Compound  Symmetry  Theory  Resistivity–mean free path product (ρλ) [×10⁻¹⁶ Ω m²]
Ba2La3Mg7Zn14  I4mm, No. 107  ML-r²SCAN  25.7